Estimates for ideal, clean interfaces

Crystal, Functional, Remark, Interfacial work of separation [J/m2]
rhombohedral Mo3Te4 (10-11) grown on tetragonal PtS (001), ML-estimated r2SCAN+rVV10, this method failed a lab check: work of separation, 0.69